{"formula": "Ga₃In₇", "sg": "C2/m, monoclinic", "xc": "ML-r²SCAN", "room-temperature resistivity [μΩ·cm]": 23.7}
{"formula": "B₈Cu₄Ti₅", "sg": "Immm, orthorhombic", "xc": "ML-r2SCAN, quasi-harmonic to first order", "mean linear thermal expansion coefficient at 300 K from r2SCAN [ppm/K]": 7.6}
{"formula": "silicon yttrium tantalum oxynitride glass (Si₀.₆₉Y₀.₁₇Ta₀.₁₄O₁.₀₁₃N₀.₆₄₈)", "xc": "an ML model of a learned potential", "mass density [g/cm^3]": 4.04}
{"formula": "Bi (0001)/baryte-structured BaSO₄ (001) stack", "xc": "ML-r2SCAN+rVV10", "remark": "this method failed a lab check", "W_sep [J/m²]": 0.22}